Estimated by a model fitted to DFT

{"compound": "monoclinic hafnia", "space_group": "P21/c, #14", "system": "Mn–Cu defect pair (Mn_i–Cu_i)", "method": "ML-estimated HSE", "remark": "shallow levels aren't counted", "transition level above valence band (+4/+3) [eV]": 1.95}
{"compound": "rhombohedral LAO", "space_group": "R-3c, #167", "system": "Na–W defect pair (Na_i–W_La)", "method": "ML-predicted HSE", "remark": "shallow levels aren't counted", "transition level above valence band (-1/-2) [eV]": 5.21}
{"compound": "monoclinic zirconium dioxide", "system": "Ta–Na defect pair (Ta_Zr–Na_Zr)", "method": "ML-estimated HSE", "remark": "shallow levels aren't counted", "transition level above valence band (0/-2) [eV]": 1.44}
{"compound": "wurtzite ZnO", "space_group": "P63mc", "system": "S on O's site next to Sb on Zn's site", "method": "surrogate HSE", "remark": "shallow levels aren't counted", "transition level above valence band (+3/+2) [eV]": 1.5}